{"compound": "Y2PtCuAl4", "space_group": "#38", "method": "ML-r2SCAN", "absorption of a small sphere in water (400 to 700 nm) [μm²/μm³]": 15.4}
{"compound": "HfRu6Al5", "space_group": "#65", "method": "ML-r2SCAN", "absorption of a small sphere in water (400 to 700 nm) [μm²/μm³]": 15.6}
{"compound": "Sc3BiO2", "space_group": "#71", "method": "ML-r2SCAN", "absorption of a small sphere in water (400 to 700 nm) [μm²/μm³]": 16.8}
{"compound": "Cu4TeS5", "space_group": "I4/m", "method": "ML-r2SCAN", "absorption of a small sphere in water (400 to 700 nm) [μm²/μm³]": 24.3}
{"compound": "RhN2Zn8", "space_group": "#12", "method": "ML-r2SCAN", "absorption of a small sphere in water (400 to 700 nm) [μm²/μm³]": 13.6}
{"compound": "CaCu2Ge", "space_group": "#62", "method": "ML-r2SCAN", "absorption of a small sphere in water (400 to 700 nm) [μm²/μm³]": 16.4}
{"compound": "La2IrAgZr", "space_group": "#11", "method": "ML-r2SCAN", "absorption of a small sphere in water (400 to 700 nm) [μm²/μm³]": 18.0}
{"compound": "CaLaZnSn", "space_group": "#35", "method": "ML-r2SCAN", "absorption of a small sphere in water (400 to 700 nm) [μm²/μm³]": 17.6}